Within ML-DFT (r2SCAN), a (111)-oriented Be(BH$_{4}$)$_{2}$ surface in No. 70 (from the bulk band edges) is found to have an ionisation energy of 8.3 eV.

Within an ML model of the study of adsorption in HSE06+D4 (starting from r²SCAN's structures), a (112)-oriented CaCo$_{2}$AsN surface in No. 63 is found to have an E$_{ads}$(N) from HSE06+D4 of -0.1 eV.

the GaAs$_{0.5}$P$_{0.5}$/GaAs$_{0.1875}$P$_{0.8125}$ heterojunction, pseudomorphic on AlAs$_{0.1875}$P$_{0.8125}$(110) was studied in ML-HSE06 with spin–orbit coupling (remark: this method failed a lab check), where its conduction band offset of GaAs$_{0.1875}$P$_{0.8125}$ with respect to GaAs$_{0.5}$P$_{0.5}$ equals 0.0 eV.

Within an ML model of the study of adsorption in HSE06 (starting from r²SCAN+rVV10's structures), a (07-72)-oriented AgFeCl$_{3}$ surface in No. 148 is found to have an E$_{ads}$ of CO (HSE06) of -0.3 eV.

Within ML-DFT (r2SCAN), Sr$_{3}$PmRhO$_{6}$ in No. 167 is found to have an average electron effective mass of 5 m0.

Within ML-DFT (r2SCAN), SrRh$_{2}$Cu in No. 166 is found to have an estimated band gap of 0.0 eV.

Within ML-r²SCAN+rVV10 with HSE06 band edges, a RhTe(10-10)/Li$_{2}$O(111) stack (remark: this method failed a lab check) is found to have an E$_{c}$ − E$_{F}$ at the interface of 5.4 eV.

As at the S position ($\mathrm{As_{S}}$) in HgS in No. 154 was studied in an ML model of the study of a defect (r²SCAN+rVV10, against HSE06's band edges) (remark: further charges may be stable), where its E$_{f}$(defect) at E$_{F}$ = (E$_{V}$ + E$_{C}$)/2 for the most favorable chemical potentials equals 0.8 eV.

Within ML-DFT (r2SCAN), InScWO6 in P-31c is found to have a shear modulus μ of 79 GPa.

amorphous Sr41La33Si26 oxynitride with 88% N was studied in ML-r²SCAN+rVV10 (remark: a learned potential made the glass), where its density ρ equals 4.9 g cm⁻³.

Within ML-r²SCAN+rVV10, In$_{3}$Sn$_{3}$SbSe$_{5}$ in No. 2 is found to have an incompressibility of 38 GPa.

Within ML-DFT (r2SCAN), a TiNi/6H-SiC(000-1) stack is found to have an interfacial energy of 1.1 J m⁻².

Within ML-r²SCAN+rVV10, a (110)-oriented TlLa$_{2}$F$_{7}$ surface in No. 65 is found to have an ionisation energy of 7.2 eV.

Pm-3m YAg(110) on Fd-3m MgAl2O4(100), fit 2 was studied in ML-r²SCAN+rVV10 with HSE06 band edges (remark: this method failed a lab check), where its E$_{c}$ − E$_{F}$ at the interface equals 2.5 eV.

amorphous Mg58Ca33Na9 oxide was studied in ML-r²SCAN+rVV10 (remark: a learned potential made the glass), where its formation energy equals -2.8 eV per atom.

CsGeON in No. 29 was studied in ML-DFT (r2SCAN), where its average electron effective mass equals 0.4 m0.

Within ML-r²SCAN+U, TiFe$_{2}$IrO$_{6}$ in No. 146 is found to have a hole effective mass of 6 m0.

a largely disordered SrZr/amorphous HfSiO$_{4}$ gate stack, interfacial oxygen 2 nm⁻² was studied in ML-DFT (r2SCAN) (remark: a learned potential made the glass; this method failed a lab check), where its metal gate effective work function equals 3.6 eV.

P migration by the vacancy mechanism in CaYP7O20 in C2/c (charge: 2, path: the easiest) was studied in ML-r²SCAN on a learned potential's paths, where its migration barrier E$_{m}$ equals 1.9 eV.

Mn$_{8}$Al$_{4}$Cu$_{6}$Pd in No. 14 was studied in ML-DFT (r2SCAN), where its Drude plasma energy ħΩ_p equals 2.8 eV.

MgV$_{2}$O$_{6}$ in No. 15 was studied in ML-r²SCAN+D4 (remark: without LO-TO splitting), where its top zone-centre optical mode equals 1011 cm-1.

Within ML-r²SCAN+rVV10, Cd$_{5}$In$_{10}$Te$_{3}$P$_{10}$Se$_{2}$ in No. 15 is found to have a hole effective mass of 0.6 m0.

The (010) surface of Zn2PdO4 in C2/c (from the bulk band edges) was studied in ML-hybrid DFT (HSE06), where its ionisation energy equals 7.1 eV.

Within ML-rev-vdW-DF2, Nb$_{3}$SI$_{3}$Br$_{4}$ in No. 156 is found to have an estimated band gap of 0.7 eV.

a (11-2)-oriented La$_{3}$ZrN$_{4}$ surface in No. 15 was studied in ML-DFT (r2SCAN), where its electron work function equals 1.6 eV.

Mg$_{16}$HfSn$_{15}$P$_{32}$ in No. 82 was studied in ML-r²SCAN+rVV10, where its incompressibility equals 65 GPa.

Within ML-r²SCAN+rVV10 with HSE06 band edges, Re(0001) on Li-ended LiAlO2(101) (γ-LiAlO2 structure) is found to have an E$_{c}$ − E$_{F}$ at the interface of 2.5 eV.

an Au(110)/NiO(100) stack was studied in ML-r²SCAN+rVV10 with HSE06 band edges (remark: this method failed a lab check), where its E$_{c}$ − E$_{F}$ at the interface equals 2.8 eV.

Within ML-DFT (r2SCAN), an isolated Zr solute atom in Ge in No. 225 is found to have an enthalpy of dissolution of the solute from its elemental form of 0.4 eV.

a (0001)-oriented ZrNiPdAl surface in No. 164 was studied in ML-DFT (r2SCAN), where its electron work function equals 3.6 eV.

Within ML-hybrid DFT (HSE06), a (001)-oriented B$_{2}$S$_{3}$ surface in No. 12 (from the bulk band edges) is found to have an ionisation energy of 6.5 eV.

Within ML-r²SCAN+D4, a (40-1)-oriented NbGeSe$_{2}$I surface in No. 12 is found to have a surface formation energy of 0.2 J m⁻².